monoclinic YBi3Ti3O12 (Pc)
functional: ML-DFT-r2SCAN
hole mass: 4.5 m_e

rhombohedral Ga2S3 (R-3c)
functional: ML-DFT-r2SCAN
remark: without LO-TO splitting
highest zone-center phonon: 362 cm-1

amorphous Hf55Te45 oxide
functional: ML-r2SCAN with HSE06's shift
remark: a learned potential made the glass; this method failed a lab check
estimated Tauc gap: 3.93 eV

ZrGa2/β-Ga2O3 (010) metal-semiconductor junction
functional: ML-r2SCAN with HSE06 band edges
remark: this method failed a lab check
electron barrier: 0.11 eV

triclinic Bi2Zr5O13 (P-1)
functional: ML-DFT-HSE06
estimated band gap: 3.99 eV

rhombohedral Mo2Cr2C3 (R-3m)
functional: ML-DFT-r2SCAN
estimated band gap: 0.00 eV

Sr6AlMo3O14 (C2), Sr and Mo on each other's sites, charge: 0
functional: ML-r2SCAN+U
energy to exchange two nearby atoms: 4.16 eV

tetragonal ordered In0.4Al0.6N (P4_12_12)
functional: ML-DFT-r2SCAN
hole mass: 1.86 m_e